Estimates for ideal, clean interfaces

ML-predicted r2SCAN+rVV10 predicts that L12 NbRh<sub>3</sub>(111) grown on tetragonal TiH<sub>2</sub>(101) has a work of separation of 3.43 J/m².
ML-predicted r2SCAN+rVV10 predicts that fcc Cu(100) grown on tetragonal TaAs(101) has a work of separation of 2.84 J/m².
ML-predicted r2SCAN+rVV10 predicts that Fd-3m YNi2(100) on Pm-3n Mo3Ge(111) has a work of separation of 3.74 J/m².
ML-predicted r2SCAN+rVV10 gives R3m BaTiO3(11-20) on Cc Ga2Se3(010) a work of separation of 1.08 J/m².